cubic Hg₁₂Zn₃GeSe₁₆ (space group I4̄3m, No. 217); ML-r2SCAN+rVV10; bulk modulus B 53 GPa
orthorhombic TaNbGe (space group Fmmm, No. 69); ML-r2SCAN; bulk modulus B 205 GPa
Cu4InAl (space group F-43m); ML-r2SCAN; bulk modulus B 129 GPa
K2SnGeAs2 (space group P63mc); ML-r2SCAN; bulk modulus B 31.5 GPa
tetragonal SrLa₂Ga₂O₇ (space group I4/mmm, No. 139); ML-r2SCAN; bulk modulus B 166 GPa
Ba3CeRuO6 (space group R-3c); ML-r2SCAN; bulk modulus B 106 GPa
tetragonal ordered Ba₀.₅Sr₀.₅KSeF (space group P4mm, No. 99); ML-r2SCAN; bulk modulus B 34.4 GPa
monoclinic Zr₃ZnGa₃ (space group C2/m, No. 12); ML-r2SCAN; bulk modulus B 121 GPa